Estimated by a model fitted to DFT

At the ML-estimated r2SCAN+rVV10 level, a diiron boride (211)/Fe₃Al₂Si₄(021) stack shows an interfacial work of separation of 3.86 J m⁻².
At the ML-estimated r2SCAN+rVV10 level, a zirconium monosilicide (010)/tantalum(110) stack shows an interfacial work of separation of 4.73 J m⁻².
At the ML-estimated r2SCAN+rVV10 level, a Pt₂Ge(101̄0)/Ti₃O(101̄0) stack shows an interfacial work of separation of 4.35 J m⁻².
At the ML-estimated r2SCAN+rVV10 level, a gold(100)/RbHoS₂(0001) stack (remark: this method failed a lab check: work of separation) shows an interfacial work of separation of 0.35 J m⁻².
According to ML-estimated r2SCAN+rVV10, a Co₂MnGe(100)/LaPt₂(100) stack has an interfacial work of separation of 3.61 J m⁻².
According to ML-estimated r2SCAN+rVV10, the diamond-structured carbon(110)/barium(110) interface (remark: this method failed its lab check) has an interfacial work of separation of 2.54 J m⁻².
According to ML-estimated r2SCAN+rVV10, a sodium(110)/barium stannate (110) stack (remark: this method failed a lab check: work of separation) has an interfacial work of separation of 1.5 J m⁻².
According to ML-estimated r2SCAN+rVV10, a Ti₅Te₄(110)/gadolinium tantalate (111̄) stack (remark: this method failed a lab check: work of separation) has an interfacial work of separation of 0.49 J m⁻².
At the ML-estimated r2SCAN+rVV10 level, the molybdenum disilicide (110)/hafnium(0001) interface (remark: this method has passed no lab check, and failed one on pairs that react) shows an interfacial work of separation of 4.34 J m⁻².
At the ML-estimated r2SCAN+rVV10 level, the tetragonal zirconia-structured hafnium oxide (001)/rhenium(0001) interface (remark: this method failed a lab check: a work of adhesion's change between two substrates) shows an interfacial work of separation of 1.8 J m⁻².
At the ML-estimated r2SCAN+rVV10 level, I4/mmm Sm2O2Te(102) on R-3 BiI3(01-12) shows an interfacial work of separation of 0.48 J m⁻².
According to ML-estimated r2SCAN+rVV10, a V₃B₄(001)/SiC₂N₄(100) stack (remark: this method failed a lab check: work of separation) has an interfacial work of separation of 2.53 J m⁻².
According to ML-estimated r2SCAN+rVV10, a TmAu(110)/hafnium dihydride (101) stack has an interfacial work of separation of 2.04 J m⁻².
According to ML-estimated r2SCAN+rVV10, a cubic carbon(100)/strontium stannate (010) stack has an interfacial work of separation of 3.7 J m⁻².
At the ML-estimated r2SCAN+rVV10 level, a LaPt₂(100)/Ti₉Se₂(010) stack shows an interfacial work of separation of 2.53 J m⁻².
At the ML-estimated r2SCAN+rVV10 level, P-3m1 Ta2C(0001) on P-3m1 TiSe2(0001) shows an interfacial work of separation of 2.33 J m⁻².